Estimates for ideal, clean interfaces

We ran estimated r2SCAN+rVV10 on Pm-3m PrCd(111) on P4/mmm MnPt(101) and found that its work of separation is 2.8 J/m².
We ran estimated r2SCAN+rVV10 on Cmcm TiSi2(001) on F-43m InSb(110) (remark: this method failed a lab check: work of separation) and found that its work of separation is 1.08 J/m².
We ran estimated r2SCAN+rVV10 on C2/m Ni3Sn4(20-1) on I4/mmm MoSi2(101) and found that its work of separation is 2.49 J/m².
We ran estimated r2SCAN+rVV10 on Fddd RuGa2(001) with a P-3m1 HfS2(0001) overlayer and found that its work of separation is 0.76 J/m².
When the Ta2Si(101)/CoAl(110) interface is calculated with estimated r2SCAN+rVV10 (remark: this method has passed no lab check, and failed one on pairs that react), the work of separation is 3.87 J/m².
We ran estimated r2SCAN+rVV10 on the LaGaO3(010)/Hf(0001) interface (remark: this method failed a lab check: a work of adhesion's change between two substrates) and found that its work of separation is 4.02 J/m².
When C2/c Nb2O5(100) with an I4_1/amd BaCu2O2(100) overlayer is calculated with estimated r2SCAN+rVV10, the work of separation is 1.5 J/m².
When Fm-3m Pb(100) with a R-3m PtCoO2(01-12) overlayer is calculated with estimated r2SCAN+rVV10, the work of separation is 1.39 J/m².
We ran estimated r2SCAN+rVV10 on R-3c Al2O3(01-12) on Immm Na2PtO2(011) and found that its work of separation is 0.67 J/m².
We ran estimated r2SCAN+rVV10 on P2_1/m ZrS3(001) with a Fd-3m YIr2(110) overlayer (remark: this method failed a lab check: work of separation) and found that its work of separation is 2.23 J/m².
When P2_1 HfZrO4(001) [ferroelectric hafnia (100)] with a Pnnm FeSe2(010) overlayer is calculated with estimated r2SCAN+rVV10, the work of separation is 0.77 J/m².
When P63/m Nb3S4(10-10) on P-4m2 AlGaAs2(100) [zincblende (110)] is calculated with estimated r2SCAN+rVV10 (remark: this method failed a lab check: work of separation), the work of separation is 1.09 J/m².
When Pnma YCuS2(101) with a C2/m AlNbO4(20-1) overlayer is calculated with estimated r2SCAN+rVV10, the work of separation is 0.75 J/m².
When Pm-3m ErMg(100) with a P4/mmm MnGa(001) overlayer is calculated with estimated r2SCAN+rVV10, the work of separation is 2.7 J/m².
We ran estimated r2SCAN+rVV10 on R-3m BaGeF6(10-10) with a C2/c BiVO4(010) overlayer and found that its work of separation is 0.45 J/m².
We ran estimated r2SCAN+rVV10 on P4/mmm FePd(001) on I-42d CuInS2(101) (remark: this method failed a lab check: work of separation) and found that its work of separation is 2.39 J/m².
We ran estimated r2SCAN+rVV10 on Pm-3m TmIn3(100) with a P2_1/c Pt5Se4(001) overlayer and found that its work of separation is 2.05 J/m².
We ran estimated r2SCAN+rVV10 on Fm-3m YH2(111) with a Fm-3m AcH2(111) overlayer and found that its work of separation is 0.8 J/m².
We ran estimated r2SCAN+rVV10 on F-43m TiCoSb(110) with an I-43d Th3P4(110) overlayer and found that its work of separation is 2.4 J/m².
We ran estimated r2SCAN+rVV10 on Fd-3m MgCu2(110) with a Fm-3m Pt(100) overlayer and found that its work of separation is 4.33 J/m².
When I4/mmm Pt2Si(101) on P-62m Pt2Ge(10-11) is calculated with estimated r2SCAN+rVV10, the work of separation is 2.94 J/m².
We ran estimated r2SCAN+rVV10 on I4/mmm La2BiO2(101) with a P4/mmm MnAl(001) overlayer and found that its work of separation is 1.87 J/m².
We ran estimated r2SCAN+rVV10 on Pnma LaScO3(100) with a Fd-3m MgAl2O4(110) overlayer and found that its work of separation is 2.83 J/m².
We ran estimated r2SCAN+rVV10 on P-3m1 Tm2O2S(01-11) with an I4/mmm TiH2(112) overlayer (remark: this method failed a lab check: work of separation) and found that its work of separation is 1.67 J/m².
We ran estimated r2SCAN+rVV10 on I-42d AgInTe2(110) with a F-43m ScPtSb(110) overlayer and found that its work of separation is 1.46 J/m².
We ran estimated r2SCAN+rVV10 on Pm-3m LaZn(111) on Pnma BaSi2O5(100) (remark: this method failed a lab check: work of separation) and found that its work of separation is 0.98 J/m².
We ran estimated r2SCAN+rVV10 on P6/mmm ZrB2(0001) with a Pm-3m ScPd3(110) overlayer and found that its work of separation is 4.74 J/m².
We ran estimated r2SCAN+rVV10 on Cc Cu2GeS3(010) with a Pm-3m HoTl(110) overlayer (remark: this method failed a lab check: work of separation) and found that its work of separation is 2.09 J/m².
When C2/c SnNb2O6(100) with an I4/mcm W5Si3(101) overlayer is calculated with estimated r2SCAN+rVV10 (remark: this method failed a lab check: work of separation), the work of separation is 2.02 J/m².
When P63/mcm Y5Ge3(10-10) on P-6m2 MoP(10-10) is calculated with estimated r2SCAN+rVV10, the work of separation is 3.15 J/m².
When Pm-3m Ni3Ge(111) on P63/mmc GaSe(0001) is calculated with estimated r2SCAN+rVV10 (remark: this method failed a lab check: work of separation), the work of separation is 0.62 J/m².
We ran estimated r2SCAN+rVV10 on R-3m CuGaO2(01-12) with a P6_3/mmc Be(0001) overlayer (remark: this method failed a lab check: work of separation) and found that its work of separation is 1.5 J/m².